Estimates, from a fitted model

Columns: ML-estimated fundamental gap [eV]; ML-estimated electronic dielectric constant
EuCd$_{0.98}$Hg$_{0.02}$GeSe$_{4}$, 2.22 6.6
BeGa$_{6}$O$_{13}$Pb$_{3}$, 3.67 3.98
KLu$_{0.9}$Yb$_{0.1}$F$_{4}$ [I4$_{1}$/a], 8.68 1.99
YSc2ClO4, 5.42 3.72
Gd$_{1.33}$Sc$_{0.67}$Se$_{3}$, 1.09 9.1
INaO$_{2}$, 2.56 3.25
BBr$_{4}$Cr, 2.46 3.93
Sr1.8432Ba0.0768O0.9Br0.18, 1.15 5.1
BiOsSe, 0.29 19.8
Bi$_{0.06}$W$_{0.94}$O$_{3}$, 2.65 5.5
InP$_{0.3}$Sb$_{0.7}$, 0.29 13.5
KBaB$_{4.99}$Fe$_{0.01}$O$_{9}$, 3.49 2.58
TlBi0.6Sb0.4Te2, 0.10 33.0
Mg$_{0.8}$Cd$_{0.2}$F$_{2}$, 9.23 1.93
Ba$_{4}$Bi$_{18}$Ca$_{21}$, 0.53 11.4
Sr2YbOsO6, 1.57 5.3
BiI0.61Br0.39, 0.15 9.5
ordered Si$_{0.5}$Sn$_{0.5}$Te$_{2}$, 0.71 10.4
RbSe$_{3}$TlZr, 1.24 7.0